monoclinic C12H12Sb2Mo2 (P21) / ML-r²SCAN+rVV10 / estimated band gap volume deformation potential 0.60 eV
Cd2GaTaN4 (Pmn21) / ML-r²SCAN / estimated band gap volume deformation potential -4.14 eV
SmCrSe3 (Pnma) / ML-r²SCAN (remark: 4f levels left out) / estimated band gap volume deformation potential 1.32 eV
monoclinic Ca2LiScSe4 (P2/m) / ML-r²SCAN / estimated band gap volume deformation potential 2.34 eV
monoclinic Ba3Ca2Mn4Fe6N10 (Pc) / ML-r²SCAN / estimated band gap volume deformation potential 0.84 eV
CaBiO2Br (Cmcm) / ML-r²SCAN / estimated band gap volume deformation potential 0.11 eV
RaAtF (P63/m) / ML-r²SCAN+rVV10 / estimated band gap volume deformation potential -1.39 eV
triclinic Ba5La5Mg2Ta5Zn3O30 (P1) / ML-r²SCAN / estimated band gap volume deformation potential 0.62 eV